Estimated by a model fitted to DFT

Fm-3m ScS(100) on Fm-3m KF(100) was studied in ML-estimated r2SCAN+rVV10 (remark: this method failed a lab check: work of separation), where its work of separation equals 0.58 J/m².

Within ML-estimated r2SCAN+rVV10, Pm-3m NbO(100) on P63/mmc SrAgP(10-10) (remark: this method failed a lab check: work of separation) is found to have a work of separation of 1.44 J/m².

Within ML-estimated r2SCAN+rVV10, hexagonal Pt2B(0001)/hexagonal VB2(10-11) is found to have a work of separation of 3.61 J/m².

rhombohedral As(0001)/cubic SiC2N4(110) was studied in ML-estimated r2SCAN+rVV10 (remark: this method failed a lab check: work of separation), where its work of separation equals 0.21 J/m².

hexagonal MoN(11-20)/tetragonal NbPd3(112) was studied in ML-estimated r2SCAN+rVV10, where its work of separation equals 4.05 J/m².

Within ML-estimated r2SCAN+rVV10, cubic YPo(100)/tetragonal Mo3B2(201) is found to have a work of separation of 2.12 J/m².

hexagonal Ti(10-10)/orthorhombic Nb3B4(001) was studied in ML-estimated r2SCAN+rVV10, where its work of separation equals 4.61 J/m².

Within ML-estimated r2SCAN+rVV10, I-4 Ti3Ge(110) on P41212 SiO2(001) (remark: this method failed a lab check: work of separation) is found to have a work of separation of 2.7 J/m².